AgTaO3 in C2/m, (110) surface, from the bulk band edges | ML-DFT-r2SCAN | ionisation energy 6.70 eV
(21$\bar{3}$4)-oriented ordered In$_{1.5}$Al$_{0.5}$Se$_3$ surface in R$\bar{3}$, No. 148, from the bulk band edges | ML-DFT-r2SCAN | ionisation energy 6.11 eV
HgSiO3 in P-1, (110) surface, from the bulk band edges | ML-DFT-HSE06 | ionisation energy 7.92 eV
BeIn3Pb2Br11 in P1, (-111) surface, from the bulk band edges | ML-r²SCAN+rVV10 | ionisation energy 6.52 eV
(110)-oriented yttrium orthotantalate surface in Cmcm, No. 63, from the bulk band edges | ML-DFT-HSE06 | ionisation energy 7.94 eV
ScGeF7 in P21/c, (10-1) surface, from the bulk band edges | ML-DFT-r2SCAN | ionisation energy 11.18 eV
MgMnGa7As7O31 in C2/c, (001) surface, from the bulk band edges | ML-DFT-HSE06 | ionisation energy 8.11 eV
(110)-oriented BaO$_5$Zr$_2$ surface in Cmcm, No. 63, from the bulk band edges | ML-DFT-r2SCAN | ionisation energy 5.69 eV